At the ML-r²SCAN level, the amorphous alumina–crystalline MoWC2 interface (remark: a learned potential made the glass) shows a unrelaxed work of separation of 0.96 J/m².